Crystal; Theory; Remark; n-type barrier height [eV]
Pt(111) (Fm-3m) on top of MgSb2O6(100) (P4_2/mnm); ML-r2SCAN+rVV10 with HSE06 band edges; this method failed a lab check; 0.66
HoHg(110) (Pm-3m) on top of Li3P(0001) (P6_3/mmc); ML-r2SCAN+rVV10 with HSE06 band edges; "this method failed a lab check; 4f levels left out"; -0.16
CoPt(001) (P4/mmm) on top of Cu2CdGeSe4(001) (I-42m); ML-r2SCAN+rVV10 with HSE06 band edges; this method failed a lab check; 0.27
Mo(100) (Im-3m) on top of BaZnO2(0001) (P3_121); ML-r2SCAN+rVV10 with HSE06 band edges; this method failed a lab check; 0.69
TaIr3(100) (Pm-3m) on top of ZrO2(111) (Fm-3m); ML-r2SCAN+rVV10 with HSE06 band edges; this method failed a lab check; 1.50
Fm-3m Pt(111) on I-4 Cu2ZnGeTe4(001); ML-r2SCAN+rVV10 with HSE06 band edges; this method failed a lab check; 0.14
Cu2SnTe3(101) (Imm2) on top of RbLaO2(0001) (R-3m); ML-r2SCAN+rVV10 with HSE06 band edges; this method failed a lab check; 4.12
Pd3Te2(010) (Cmcm) on top of InGaAs2(100) (P-4m2) [zincblende (110)]; ML-r2SCAN+rVV10 with HSE06 band edges; this method failed a lab check; 0.17
RuAl(111) (Pm-3m) on top of CdSe(110) (F-43m); ML-r2SCAN+rVV10 with HSE06 band edges; this method failed a lab check; -0.18
Pd(100) (Fm-3m) on top of Ca3AsN(001) (Pnma), lattice match 4; ML-r2SCAN+rVV10 with HSE06 band edges; this method failed a lab check; 1.37
C2/m Ni3Sn4(100) on Cmcm BaCu4S3(010); ML-r2SCAN+rVV10 with HSE06 band edges; this method failed a lab check; 0.03
NbN(100) (Fm-3m) on top of BaNb2O6(001) (C222_1); ML-r2SCAN+rVV10 with HSE06 band edges; this method failed a lab check; 0.41
YZn(110) (Pm-3m) on top of ZnSb(001) (Pbca); ML-r2SCAN+rVV10 with HSE06 band edges; this method failed a lab check; 0.45
Al(110) (Fm-3m) on top of C(100) (Fd-3m); ML-r2SCAN+rVV10 with HSE06 band edges; this method failed a lab check; 4.32
NbGe2(0001) (P6_222) on top of ZnS(110) (F-43m); ML-r2SCAN+rVV10 with HSE06 band edges; this method failed a lab check; 1.46
Fm-3m Cu(111) on I-42m Cu2WS4(001); ML-r2SCAN+rVV10 with HSE06 band edges; this method failed a lab check; 0.58
P63/mcm Zr5Si3(10-10) on Pna21 ZnCl2(010); ML-r2SCAN+rVV10 with HSE06 band edges; this method failed a lab check; 1.08
CoSi2(111) (Fm-3m) on top of PbF2(110) (Fm-3m); ML-r2SCAN+rVV10 with HSE06 band edges; this method failed a lab check; 1.81
Au(111) (Fm-3m) on top of La2O3(0001) (P-3m1), lattice match 3; ML-r2SCAN+rVV10 with HSE06 band edges; this method failed a lab check; 3.09
Fm-3m DyH2(111) on Fm-3m MnS(100); ML-r2SCAN+rVV10 with HSE06 band edges; "this method failed a lab check; 4f levels left out"; 0.91
Ni2Si(001) (Pnma) on top of Na3Sb(10-11) (P6_3/mmc); ML-r2SCAN+rVV10 with HSE06 band edges; this method failed a lab check; -0.04
MgAg(100) (Pm-3m) on top of Zr2N2S(0001) (P6_3/mmc); ML-r2SCAN+rVV10 with HSE06 band edges; this method failed a lab check; -0.20
P3121 IrGe4(0001) on I-42d ZnSnAs2(100); ML-r2SCAN+rVV10 with HSE06 band edges; this method failed a lab check; 0.29
LaMg2(100) (Fd-3m) on top of AlN(10-10) (P6_3mc); ML-r2SCAN+rVV10 with HSE06 band edges; this method failed a lab check; 2.42
PtTe(0001) (R-3m) on top of Cu2ZnSnS4(100) (I-4); ML-r2SCAN+rVV10 with HSE06 band edges; this method failed a lab check; 0.32
Bi(0001) (R-3m) on top of RbBr(100) (Fm-3m); ML-r2SCAN+rVV10 with HSE06 band edges; this method failed a lab check; 2.66
Cu(110) (Fm-3m) on top of CdS(110) (F-43m), lattice match 3; ML-r2SCAN+rVV10 with HSE06 band edges; this method failed a lab check; 0.21
Fe4N(100) (Pm-3m) on top of CaO(100) (Fm-3m); ML-r2SCAN+rVV10 with HSE06 band edges; this method failed a lab check; 1.77
Sr(0001) (P6_3/mmc) on top of Cu2ZnSiTe4(103) (I-42m); ML-r2SCAN+rVV10 with HSE06 band edges; this method failed a lab check; 0.37
InBi(001) (P4/nmm) on top of Bi2Sn2O7(110) (Fd-3m); ML-r2SCAN+rVV10 with HSE06 band edges; this method failed a lab check; 0.92
Ti3AlN(110) (Pm-3m) on top of Si(110) (Fd-3m); ML-r2SCAN+rVV10 with HSE06 band edges; this method failed a lab check; 0.55
Co2AlSi2(0001) (P-3m1) on top of MoS2(0001) (P6_3/mmc); ML-r2SCAN+rVV10 with HSE06 band edges; this method failed a lab check; 0.63